# ML estimates for real and hypothetical materials (not simulated directly)

Compound & Space group & Method & Result \\
\hline
ScNiGeC & P4/nmm, tetragonal & ML-r2SCAN, quasi-harmonic to first order & direction-averaged linear expansion coefficient α$_L$(300 K) computed with the r2SCAN functional 9.8 ppm/K \\
La$_3$Bi$_5$O$_{12}$ & P$\bar{1}$, triclinic & ML-DFT-r2SCAN & average linear thermal expansion coefficient at 300 K 8.5 ppm/K \\
half-Heusler TiNiSb & - & ML-DFT-r2SCAN & average linear thermal expansion coefficient at 300 K 10.8 ppm/K \\
La$_3$HgW$_2$O$_{10}$ & P$\bar{1}$, triclinic & ML-r2SCAN, quasi-harmonic to first order & direction-averaged linear expansion coefficient α$_L$(300 K) computed with the r2SCAN functional 7.4 ppm/K \\
Dy$_6$TaBi$_6$O$_{20}$ & P$\bar{4}$m2, tetragonal & ML-DFT-r2SCAN & average linear thermal expansion coefficient at 300 K 8.2 ppm/K \\
Ta3W & Immm & ML-DFT-r2SCAN & average linear thermal expansion coefficient at 300 K 5.6 ppm/K \\
Sc$_3$NSn & Pm$\bar{3}$m, cubic & ML-r2SCAN, quasi-harmonic to first order & direction-averaged linear expansion coefficient α$_L$(300 K) computed with the r2SCAN functional 9.9 ppm/K \\
La$_3$Mg$_2$Co$_2$ & C2/m, monoclinic & ML-r2SCAN, quasi-harmonic to first order & direction-averaged linear expansion coefficient α$_L$(300 K) computed with the r2SCAN functional 13.9 ppm/K \\
InAl$_7$N$_8$ & Cm, monoclinic & ML-DFT-r2SCAN & average linear thermal expansion coefficient at 300 K 3.2 ppm/K \\
CaGe & Cmcm & ML-r2SCAN, quasi-harmonic to first order & direction-averaged linear expansion coefficient α$_L$(300 K) computed with the r2SCAN functional 15.5 ppm/K \\
BeHf$_8$Te$_4$ & I$\bar{4}$2m, tetragonal & ML-r2SCAN+rVV10, quasi-harmonic to first order & direction-averaged linear expansion coefficient α$_L$(300 K) computed with the r2SCAN functional 8.8 ppm/K \\
Ga3YN4 & Cm & ML-DFT-r2SCAN & average linear thermal expansion coefficient at 300 K 4.7 ppm/K \\
Cd$_2$OF$_5$ & P$\bar{4}$, tetragonal & ML-r2SCAN, quasi-harmonic to first order & direction-averaged linear expansion coefficient α$_L$(300 K) computed with the r2SCAN functional 20.1 ppm/K \\
Sr2VO4F & I41/amd & ML-r2SCAN, quasi-harmonic to first order & direction-averaged linear expansion coefficient α$_L$(300 K) computed with the r2SCAN functional 12.8 ppm/K \\
GaAs2 & Pa-3 & ML-r2SCAN+rVV10, quasi-harmonic to first order & direction-averaged linear expansion coefficient α$_L$(300 K) computed with the r2SCAN functional 12.5 ppm/K \\
Ti$_2$V$_2$SiC$_3$ & P6$_3$/mmc, hexagonal & ML-r2SCAN, quasi-harmonic to first order & direction-averaged linear expansion coefficient α$_L$(300 K) computed with the r2SCAN functional 6.9 ppm/K \\
Tm$_3$GaO$_6$ & Cmc2$_1$, orthorhombic & ML-r2SCAN, quasi-harmonic to first order & direction-averaged linear expansion coefficient α$_L$(300 K) computed with the r2SCAN functional 7.9 ppm/K \\
MgTl$_2$Cu$_2$HgGe$_2$Te$_8$ & Pm, monoclinic & ML-r2SCAN+rVV10 & average linear thermal expansion coefficient at 300 K 14.7 ppm/K \\
Co$_3$Pd$_2$S$_2$ & R$\bar{3}$m, rhombohedral & ML-DFT-r2SCAN & average linear thermal expansion coefficient at 300 K 15.9 ppm/K \\
MgTl$_6$Zn$_2$Si$_3$P$_{12}$ & P4/n, tetragonal & ML-r2SCAN, quasi-harmonic to first order & direction-averaged linear expansion coefficient α$_L$(300 K) computed with the r2SCAN functional 8.9 ppm/K \\
Zr$_3$InN$_2$ & P31m, trigonal & ML-r2SCAN, quasi-harmonic to first order & direction-averaged linear expansion coefficient α$_L$(300 K) computed with the r2SCAN functional 7.8 ppm/K \\
CaFe2O4-type SrY$_2$O$_4$ & - & ML-r2SCAN, quasi-harmonic to first order & direction-averaged linear expansion coefficient α$_L$(300 K) computed with the r2SCAN functional 10.4 ppm/K \\
Th$_3$VNi$_3$As$_9$ & I4$_1$md, tetragonal & ML-r2SCAN, quasi-harmonic to first order & direction-averaged linear expansion coefficient α$_L$(300 K) computed with the r2SCAN functional 11.4 ppm/K \\
WSn$_2$ & Pnma, orthorhombic & ML-DFT-r2SCAN & average linear thermal expansion coefficient at 300 K 8.3 ppm/K \\
NbCrSe2 & C2/m & ML-r2SCAN, quasi-harmonic to first order & direction-averaged linear expansion coefficient α$_L$(300 K) computed with the r2SCAN functional 13.6 ppm/K \\
YbZrIn$_2$ & P4/mmm, tetragonal & ML-DFT-r2SCAN & average linear thermal expansion coefficient at 300 K 12.4 ppm/K \\
TaSi & C2/m, monoclinic & ML-DFT-r2SCAN & average linear thermal expansion coefficient at 300 K 6.2 ppm/K \\
Zr$_3$ScSi$_4$ & P4/mmm, tetragonal & ML-DFT-r2SCAN & average linear thermal expansion coefficient at 300 K 8.5 ppm/K \\
Li$_6$Si$_2$Ge$_5$S$_{17}$ & Cmc2$_1$, orthorhombic & ML-DFT-r2SCAN & average linear thermal expansion coefficient at 300 K 14.5 ppm/K \\
Nb$_3$AlC & Imm2, orthorhombic & ML-r2SCAN, quasi-harmonic to first order & direction-averaged linear expansion coefficient α$_L$(300 K) computed with the r2SCAN functional 5.6 ppm/K \\
delta-Cr & - & ML-DFT-r2SCAN & average linear thermal expansion coefficient at 300 K 5.4 ppm/K \\
sigma-phase Nb$_2$Pt & - & ML-r2SCAN, quasi-harmonic to first order & direction-averaged linear expansion coefficient α$_L$(300 K) computed with the r2SCAN functional 6.8 ppm/K \\